Within ML-r2SCAN+rVV10, As5S8 (F-43m) is found to have a Poisson ratio of 0.387.
Within ML-r2SCAN+rVV10, LiCl (Fm-3m) is found to have a Poisson ratio of 0.224.